# Values estimated by a neural network for materials that may not exist

[ML-r2SCAN+rVV10] a-AlSiLaTaON (21.8 at.% Al, 7.8 at.% Si, 6.6 at.% La, 4.9 at.% Ta, 36 at.% O and 23 at.% N) (remark: a learned potential made the glass): formation energy = -2.48 eV/atom